Approximate values: calculated results with some random noise added.

In this work, the ΔEm for 3D migration for diffusion of interstitial Sn in zincblende gallium arsenide (q=0) (remark: The lowest form's or the saddle's largest moves, in the smaller cell and then in HSE06, add up to over 0.8 Å, so HSE06's value is less sure) at the approximate DFT-HSE06 level is about 0.81 eV.
In the approximate DFT-HSE06 description of Cu migration by the vacancy mechanism in ZnTe (F-43m, zinc-blende, on Zn's site, paired with a vacancy of Zn, charge -2, unpaired electrons: 1) (remark: At the lowest form or the saddle a carrier is only weakly bound, and spreads over much of the supercell), the ΔEm for 3D migration is about 0.92 eV.
The approximate DFT-r2SCAN functional places the ΔEm for 3D migration for N migration by the vacancy mechanism in Al2O3 (R-3c, corundum, on O's site, paired with a vacancy of O, charge -1) (remark: At the highest saddle the closed shell isn't the lowest electronic state) at about 5.70 eV.
The approximate DFT-HSE06 functional places the ΔEm for 3D migration for diffusion of interstitial Hf in ordered zincblende SiGe (q=+1, unpaired electrons: 3) (remark: If the spin changes on the way, to 1 unpaired electrons, the barrier in r2SCAN could be as low as 1.88 eV; If the spin changes on the way, to 1 unpaired electrons, the barrier in HSE06 could be as low as 1.95 eV) at about 2.02 eV.
The predicted ΔEm for 3D migration for Si migration by the vacancy mechanism in Rh (Fm-3m, fcc, on Rh's site, paired with a vacancy of Rh), using approximate DFT-r2SCAN, is 1.00 eV.
Within the approximate DFT-HSE06 approximation, the E_mig along [0 1 0] for diffusion of interstitial F in θ-alumina (q=-1) takes the value about 0.72 eV.
Approximate DFT-HSE06 predicts the migration energy in the (1 0 0) plane for diffusion of interstitial La in orthorhombic yttrium fluoride (q=+3) (remark: In r2SCAN a form with the displaced host atom further from the guest, or the host further rearranged, lies up to 0.4 eV below the lowest compact form) to be 2.30 eV.
With the approximate DFT-HSE06 functional, the ΔEm for 3D migration for diffusion of interstitial C in zincblende indium phosphide (q=0, unpaired electrons: 2) (remark: If the spin changes on the way, to 0 unpaired electrons, the barrier in r2SCAN could be as low as 1.05 eV; If the spin changes on the way, to 0 unpaired electrons, the barrier in HSE06 could be as low as 1.12 eV) works out to about 1.62 eV.
Going by approximate DFT-r2SCAN, the migration energy in the (0 1 0) plane for S migration by the interstitial mechanism in HfZrO4 (Pc, ordered ferroelectric, charge -2) (remark: In r2SCAN a form with the displaced host atom further from the guest, or the host further rearranged, lies up to 0.2 eV below the lowest compact form) should be about 1.17 eV.
The ΔEm for 3D migration obtained with approximate DFT-HSE06 for vacancy-assisted diffusion of substitutional Bi on C sites in diamond-cubic carbon (q=-1) (remark: r2SCAN's barrier changed by -0.99 eV from the smaller supercell to the larger, so it may not be converged in the cell's size) is 10.30 eV.
Density functional theory with approximate DFT-r2SCAN puts the ΔEm for 3D migration for vacancy-assisted diffusion of substitutional Hf on Ga sites in zincblende gallium arsenide (q=-2) at about 2.3 eV.
If you need the migration energy in the (0 0 1) plane for vacancy-assisted diffusion of substitutional B on C sites in 4H-silicon carbide (q=-1), approximate DFT-r2SCAN gives 4.05 eV.
In the approximate DFT-HSE06 description of vacancy-assisted diffusion of substitutional F on O sites in rhombohedral lanthanum aluminate (q=+1) (remark: At the highest saddle the closed shell isn't the lowest electronic state), the ΔEm for 3D migration is about 3.14 eV.
For reference, the approximate DFT-r2SCAN ΔEm for 3D migration for diffusion of interstitial Fe in bixbyite scandium oxide (q=+1, unpaired electrons: 3) is about 1.30 eV.
